Estimates from a network trained on simulations for real and hypothetical materials (not calculations).

1. Zn4PoGeSe3S [P63mc]: ML-r2SCAN+rVV10 ΔEf -0.61 eV/atom